Surrogate-model predictions

According to ML-r2SCAN+rVV10, BaCu2Se2(001)/yttrium phosphate (110) has an ideal work of separation of 0.61 J/m^2.

According to ML-r2SCAN+rVV10, TbZn(100)/iron(100) has an ideal work of separation of 3.24 J/m^2.

At the ML-r2SCAN+rVV10 level, palladium monogermanide (011)/Ag3Sn(100) shows an ideal work of separation of 1.71 J/m^2.

At the ML-r2SCAN+rVV10 level, tantalum(111)/cadmium bromide (0001) (remark: this method failed a lab check: work of separation) shows an ideal work of separation of 0.77 J/m^2.